However they are worded, all statements below give machine-learned estimates of the named method's results, not calculations or measurements. Some random noise has been added.

For the relaxed work of separation (cost per unit area of detaching the film, with the impurity on the more favourable face) for the Ru(0001)/Si-terminated La<sub>2</sub>SiO<sub>5</sub>(010) boundary decorated with 1.6 S atoms per square nanometre (remark: this method failed a lab check: a work of adhesion's change between two substrates), the ML-estimated r2SCAN+rVV10 value is 0.91 J/m2.
Modelling the interface between Pt(001) and Pd-terminated PdCoO<sub>2</sub>(0001) containing a sheet density of 1.2e15 O atoms per cm² (remark: not checked against measurements) with ML-estimated DFT (r2SCAN), one finds that the interfacial work of separation (both surfaces relaxed, impurity retained by the one that binds it more strongly) is 2.5 J/m2.
For reference, the ML-estimated DFT (r2SCAN) relaxed separation work (lower of the values for leaving the impurity on the film or on the substrate) for the NiAl(110)/Hf-terminated SrHfO<sub>3</sub>(101) junction incorporating C at a dose of 9.0e14 cm^-2 (remark: not checked against measurements) is 0.9 J/m2.
Entry for CaO(110) coated with Pd(111), with an amount of Si equivalent to 0.45 ML at the boundary (remark: this method failed a lab check: a work of adhesion's change between two substrates): ML-estimated r2SCAN+rVV10 interfacial work of separation (both surfaces relaxed, impurity retained by the one that binds it more strongly) = about 1.1 J/m2.
For a film of Bi(0001) on La<sub>2</sub>O<sub>3</sub>(0001) with 1.71 ML of Cl at the interface (remark: this method failed a lab check: a work of adhesion's change between two substrates), ML-estimated r2SCAN+rVV10 gives the relaxed work of separation (cost per unit area of detaching the film, with the impurity on the more favourable face) as 0.75 J/m2.
The value we adopt for the ML-estimated DFT (r2SCAN) relaxed work of separation of Bi(0001) on HfSi<sub>2</sub>(111) with H at a coverage of 2.00 ML between them (remark: not checked against measurements) is 0.2 J/m2.
This section concerns the Ir(001)/Na<sub>2</sub>O(111) interface with 11.5 atoms of H per square nanometre (remark: not checked against measurements), whose relaxed work of separation in ML-estimated DFT (r2SCAN) is about 0.44 J/m2.
For the relaxed interfacial work of separation for the In(101)/rock salt-type TaN(110) interface after the addition of 8.3 atoms of N per square nanometre (remark: this method has passed no lab check, and failed one on pairs that react), the ML-estimated r2SCAN+rVV10 value is 0.4 J/m2.
For the interface between Rh(111) and rutile-type TiO<sub>2</sub>(110) containing 3.9 atoms/nm² of H (remark: not checked against measurements), ML-estimated DFT (r2SCAN) gives the relaxed interfacial work of separation as 0.9 J/m2.
When PtCoO<sub>2</sub>(01-12) coated with Ag(111), with B at a dose of 2.3e14 cm^-2 at the boundary (remark: not checked against measurements) is treated with ML-estimated DFT (r2SCAN), the work of separation (relaxed separated slabs minus the joined interface, per unit area, with the impurity on its preferred side) is 0.8 J/m2.
The value we adopt for the ML-estimated DFT (r2SCAN) relaxed interfacial work of separation of a layer of Nb(110) on a substrate of NbO(110) with 1/3 ML of N sandwiched between them (remark: not checked against measurements) is 3.16 J/m2.
Property: film-substrate work of separation (including relaxation, with the impurity remaining on the surface where it is more stable); system: Cd(0001) bonded to BaWO<sub>4</sub>(001) with 0.20 ML of O in between (remark: this method failed a lab check: a work of adhesion's change between two substrates); ML-estimated r2SCAN+rVV10 value: about 0.7 J/m2.
Evaluating the work of separation for W(110) on SrMoO<sub>3</sub>(110) with N at 0.75 monolayer coverage where the two meet (remark: this method has passed no lab check, and failed one on pairs that react) with ML-estimated r2SCAN+rVV10 gives 2.2 J/m2.
Checked the ML-estimated DFT (r2SCAN) relaxed separation work (lower of the values for leaving the impurity on the film or on the substrate) for a layer of Ni(001) on a substrate of zinc blende-type SiC(110) with Si impurities at 9.3e14 cm⁻² sandwiched between them (remark: not checked against measurements) and got 3.04 J/m2.
In the case of Sb(0001) on Mo-terminated SrMoO<sub>3</sub>(001) with 1.0e15 C atoms per square centimetre trapped beneath the film (remark: not checked against measurements), the relaxed work of adhesion from ML-estimated DFT (r2SCAN) is 0.9 J/m2.
The ML-estimated DFT (r2SCAN) data give the work of separation after relaxation for Pb(111) on B-terminated ZrB<sub>2</sub>(0001) with O at an areal density of 11.5 nm^-2 where the two meet (remark: not checked against measurements) as about 0.3 J/m2.
If ML-estimated DFT (r2SCAN) is used for Ta<sub>3</sub>N<sub>5</sub>(110) coated with Ag(111), with 0.81 ML of S at the boundary (remark: not checked against measurements), the resulting relaxed work of separation (impurity left on the energetically preferred surface) is about 0.6 J/m2.
